Rough figures, taken from calculations and perturbed at random.

According to approximate HSE06, the binding energy E_b for E_F = E_v + E_g/2 (> 0 is attractive) for B on Ga's site next to S on N's site in wurtzite GaN (P63mc) equals about 0.58 eV.
The entry for interfacial Sn occupying Ga or In lattice sites in the In0.25Ga0.75As/GaAs(001) heterostructure (1.56×10¹⁴ per cm²) records the approximate r2SCAN relative energy ΔE at the substitutional Ga site in the third atomic layer of GaAs (main interface site taken as zero) as about -0.02 eV.
Going by approximate PBE0, the binding energy E_b for N_{O}^{5+} + V_{O}^{2+} → (N_{O}–V_{O})^{7+} (> 0 is attractive) for N on O's site next to a vacancy of O in HfZrO4 (Pc, an ordered alloy) (remark: the host may rearrange around N_O–v_O(+7); N_O–v_O(+7) may not be converged; the host may rearrange around N_O(+5); N_O(+5) may not be converged; a level of N_O–v_O may be missing) should be about -0.55 eV.
Modelling a Σ9(114) grain boundary in Mo with substitutional S at the loose site with approximate r2SCAN, one finds that the ΔE_seg per defect is about -1.9 eV.
The table lists the approximate r2SCAN interfacial segregation energy (Si bulk reference) for the Ge/Si(001) heterostructure with an interfacial Ge or Si atom replaced by P (0.84×10¹⁴ per cm²) as 0.04 eV.
